# Learned estimates of DFT results for materials that may not exist (not first-principles results)

Within ML-r2SCAN+rVV10 with HSE06 band edges, P21/m V2O5(001) on Ibam Ba2ZnAs2(010) is found to have a valence offset (film less substrate) of -2.38 eV. Within ML-r2SCAN+rVV10 with HSE06 band edges, TiO2(100) [P4_2/mnm] on top of xenotime TbPO4(100) (remark: 4f levels left out) is found to have a valence offset (film less substrate) of 0.84 eV. cubic RbCl(100) on top of orthorhombic Ba5Sb4(001) was studied in ML-r2SCAN+rVV10 with HSE06 band edges, where its valence offset (film less substrate) equals -5.06 eV. Within ML-r2SCAN+rVV10 with HSE06 band edges, monoclinic LaTaO4(001) on top of orthorhombic LaYO3(100), coincidence cell 2 is found to have a valence offset (film less substrate) of -0.19 eV. Cmcm AgCuS(110) on Pmc21 AlInN2(100) [wurtzite (11-20)] was studied in ML-r2SCAN+rVV10 with HSE06 band edges, where its valence offset (film less substrate) equals 1.09 eV. hexagonal CaAgAs(10-10) on top of rhombohedral Ca2AsI(0001) was studied in ML-r2SCAN+rVV10 with HSE06 band edges, where its valence offset (film less substrate) equals 1.23 eV. Within ML-r2SCAN+rVV10 with HSE06 band edges, trigonal CaMg2As2(0001) on top of rhombohedral RbLaO2(0001) is found to have a valence offset (film less substrate) of -0.88 eV. rhombohedral MoS2(0001) on top of cubic CeO2(110) was studied in ML-r2SCAN+rVV10 with HSE06 band edges, where its valence offset (film less substrate) equals 0.59 eV. monoclinic MgWO4(010) on top of tetragonal AgInSe2(110), coincidence cell 2 was studied in ML-r2SCAN+rVV10 with HSE06 band edges, where its valence offset (film less substrate) equals -2.37 eV. Within ML-r2SCAN+rVV10 with HSE06 band edges, tetragonal ZrO2(001) on top of trirutile MgSb2O6(001), coincidence cell 2 is found to have a valence offset (film less substrate) of -0.41 eV. triclinic Bi4O7(010) on top of orthorhombic CaZrO3(001) was studied in ML-r2SCAN+rVV10 with HSE06 band edges, where its valence offset (film less substrate) equals 0.97 eV. cubic GaAs(100) on top of rhombohedral B(01-12), coincidence cell 2 was studied in ML-r2SCAN+rVV10 with HSE06 band edges, where its valence offset (film less substrate) equals -0.08 eV.